Machine-learning estimates for known or invented materials (not simulated directly):

ML-hybrid DFT (HSE06) gives NiPdGdLaO₆ [P2₁, monoclinic] a static dielectric constant of 18.8.
ML-r2SCAN and r2SCAN+rVV10 gives ZrBi3Se4F5 [P-1] a static dielectric constant of 46.8.
ML-DFT (r2SCAN) predicts that GaLi₃Cs₂O₄ [Ibam, orthorhombic] has a static dielectric constant of 10.8.
ML-r2SCAN+U, with HSE06's ε∞ gives MnMgNa₂F₆ [Pna2₁, orthorhombic] a static dielectric constant of 7.6.
ML-PBEsol+U predicts that V₃Al₂BO₁₂ [P4̄3n, cubic] has a static dielectric constant of 6.04.
ML-DFT (r2SCAN) predicts that Zr₂P₃NO₁₃ [Cm, monoclinic] has a static dielectric constant of 8.5.
ML-hybrid DFT (HSE06) gives K2Na3Pa15O40 [P-3c1] a static dielectric constant of 22.2.
ML-DFT (r2SCAN) gives CaMg₃C₄O₁₂ [R3̄, rhombohedral] a static dielectric constant of 7.4.
ML-DFT (r2SCAN) gives Ni₄Fe₆MgO₁₄ [C2, monoclinic] a static dielectric constant of 15.0.
ML-DFT (r2SCAN) predicts that Ba6SrHf(BO3)6 [R-3] has a static dielectric constant of 12.0.
ML-r2SCAN+rVV10 predicts that LiCd2InTe4 [Pmn21] has a static dielectric constant of 9.6.
ML-r2SCAN+U and HSE06 gives Pd₂Co₂CeLaBa₂F₁₈ [P1̄, triclinic] a static dielectric constant of 9.9.
ML-DFT (r2SCAN) gives In₁₁AuRb₈ [P6₃/m, hexagonal] a static dielectric constant of 13.2.
ML-DFT (r2SCAN) gives SnCu₂O₄ [R3, rhombohedral] a static dielectric constant of 12.2.
ML-r2SCAN+U and HSE06 gives Cr₃VDyLi₃O₉ [R3̄m, rhombohedral] a static dielectric constant of 15.2.
ML-DFT (r2SCAN) gives BiGa₂AlB₄O₁₂ [C2, monoclinic] a static dielectric constant of 13.5.
ML-DFT (r2SCAN) gives Pu₂PaCs₂Se₆ [P2/c, monoclinic] a static dielectric constant of 13.1.
ML-r2SCANh gives Cs2SeO4 [Pnma] a static dielectric constant of 6.9.
ML-r2SCAN0 predicts that Al₄Sc₆Ra₃H₁₂O₁₂ [Cm, monoclinic] has a static dielectric constant of 13.7.
ML-r2SCAN+U, with HSE06's ε∞ predicts that MnLi₅Cl₈ [Cmmm, orthorhombic] has a static dielectric constant of 9.7.
ML-DFT (r2SCAN) predicts that Sr2ZnCoO2S2 [P3m1] has a static dielectric constant of 10.0.
ML-r2SCANh predicts that AgYS₂ [I4₁md, tetragonal] has a static dielectric constant of 20.0.
ML-r2SCAN and r2SCAN+rVV10 predicts that AlSiH₁₁C₃O [C2/c, monoclinic] has a static dielectric constant of 3.62.
ML-r2SCAN+U+rVV10 and HSE06 gives TlI2 [P-3m1] a static dielectric constant of 11.3.